All results below come from a machine-learned surrogate that estimates what the named method would give; none is a calculation or measurement. Some random noise has been added.

The binding energy (positive if they attract) (between neutral defects) that surrogate HSE06 hybrid DFT assigns to the Zr_{Ge}–Agᵢ pair in zincblende Si₀.₅Ge₀.₅ (ordered mixed crystal) is 2.5 eV.
Here the E_b (neutral pair from neutral constituents, energy released on pairing) for a vacancy of Ge next to Bi on Si's site in zinc-blende SiGe (F-43m, an ordered alloy) is given by surrogate HSE06 hybrid DFT as 2.0 eV.
The surrogate HSE06 hybrid DFT binding energy of the added interstitial for the vacancy-dopant cluster As2V in silicon with a single W interstitial attached (remark: all defects neutral) is 2.17 eV.
For the complex formed by a substitutional vanadium atom and S at an interstitial site in Si, the binding energy E_b (neutral pair from neutral constituents, energy released on pairing) at the surrogate HSE06 hybrid DFT level of theory is about 1.6 eV.
System: Pd at the Ge position neighboring a missing Ge atom (Pd_{Ge}–v_{Ge}) in zinc-blende SiGe (F-43m, ordered alloy); functional: surrogate HSE06 hybrid DFT; pairing energy for neutral pair from neutral constituents (positive = bound): 2.13 eV.
We consider the Clᵢ-Hf_Si complex in diamond cubic silicon, for which the surrogate HSE06 hybrid DFT binding energy (positive if they attract) (between neutral defects) is 2.4 eV.
Surrogate HSE06 hybrid DFT incremental interstitial binding energy for α-germanium containing an interstitial Li atom attached to a vacancy whose nearest neighbours include two P (remark: all defects neutral): 2.7 eV.
For Cd on Si's site next to Fe on Ge's site in zinc-blende SiGe (F-43m, an ordered alloy), we find the surrogate HSE06 hybrid DFT binding energy (positive if they attract) (between neutral defects) to be about 0.3 eV.
The surrogate HSE06 hybrid DFT functional places the Eb (energy released on pairing) for neutral defects for Ag_Si–Nb_i in zinc blende SiGe (ordered alloy phase) at about 2.15 eV.
